Surrogate-model predictions

With ML-estimated r²SCAN+rVV10, we obtain for Fd-3m LaPt2(110) on Fd-3m Si(110) (remark: this method failed a lab check: work of separation) an interfacial work of separation of 2.98 J/m². Calculations on Fddd TiSi2(111) on Fdd2 Sr3As4(010) with ML-estimated r²SCAN+rVV10 (remark: this method failed a lab check: work of separation) yield an interfacial work of separation of 1.12 J/m². With ML-estimated r²SCAN+rVV10, we obtain for the Mo(110)/Na$_{2}$Se(110) interface (remark: this method failed a lab check: work of separation) an interfacial work of separation of 1.26 J/m². Calculations on Pm-3m TiTc(110) on P4/mbm Nb3B2(100) with ML-estimated r²SCAN+rVV10 yield an interfacial work of separation of 4.92 J/m².